None of the values below was calculated or measured; each is a machine-learned estimate of what the named method would yield. Some random noise has been added.

According to surrogate HSE06, the binding energy of the complex for neutral defects (positive means attraction) for the Fe-Nb pair (Fe_Si–Nbᵢ) in Si (silicon) equals about 2.3 eV.
If you need the Eb (energy cost of separating the pair) for neutral defects for Cu on Si's site next to Sb on Si's site in zinc-blende SiGe (F-43m, an ordered alloy), surrogate HSE06 gives 1.4 eV.
In this work, the binding energy (positive if they attract) (between neutral defects) for O at an interstitial site complexed with a Ge monovacancy (O_i–V_Ge) in zinc-blende Si0.5Ge0.5 (F-43m, No. 216, an ordered alloy) at the surrogate HSE06 level is 2.2 eV.
Note that the surrogate HSE06 binding energy of the added interstitial for the complex formed when interstitial C joins a cluster of two S substituted next to a vacancy in diamond cubic Si (Fd3̄m) (remark: all defects neutral) is 2.28 eV.
According to surrogate HSE06, the trapping energy (energy released when the neutral cluster binds one more neutral interstitial) for a vacancy decorated with three Te on adjacent substitutional sites in diamond cubic Si (Fd-3m) with Cl at an interstitial site attached equals 2.8 eV.
Turning to a complex of a palladium atom occupying a germanium lattice site and an aluminum atom occupying a silicon lattice site (Pd_Ge–Al_Si) in zinc-blende SiGe (No. 216, ordered alloy phase), the surrogate HSE06 complex binding energy (> 0 is attractive) for neutral pair from neutral constituents amounts to about 0.5 eV.
The table lists the surrogate HSE06 total binding energy (fully separated minus clustered, neutral charge states throughout) for a vacant site bordered by two Al and one Se in substitutional positions in α-germanium as 3.3 eV.
The surrogate HSE06 trapping energy (energy released when the neutral cluster binds one more neutral interstitial) for the Pd interstitial bound to a vacancy whose nearest neighbours include three C in Si-I is 3.4 eV.
Density functional theory with surrogate HSE06 puts the binding energy of the complex for neutral pair from neutral constituents (energy cost of separating the pair) for Zr in an interstitial position adjacent to H in an interstitial position (Zrᵢ–Hᵢ) in diamond cubic silicon (Fd3̄m) at 1.63 eV.
The surrogate HSE06 number for the binding energy Eb for neutral pair from neutral constituents (isolated defects minus complex) of Y on Si's site next to interstitial Co in diamond cubic Si (Fd-3m) is 2.23 eV.
If surrogate HSE06 is used for Si-I containing interstitial Pd attached to the vacancy-dopant cluster Mg3V, the resulting trapping energy (energy released when the neutral cluster binds one more neutral interstitial) is 2.9 eV.
For the Ptᵢ–Scᵢ complex in zinc blende Si₀.₅Ge₀.₅ (F4̄3m, No. 216, ordered alloy), the E_bind (isolated defects minus complex) for neutral defects expected from surrogate HSE06 is 1.23 eV.
Based on surrogate HSE06, the binding energy (positive if they attract) (between neutral defects) for W<sub>Si</sub>–Li<sub>Ge</sub> in zinc blende Si<sub>0.5</sub>Ge<sub>0.5</sub> (an ordered alloy) is estimated at 2.7 eV.
Result for the complex formed when an interstitial O atom joins the C4V cluster in diamond cubic Si (remark: all defects neutral), surrogate HSE06 level, interstitial-to-cluster binding energy: 0.1 eV.
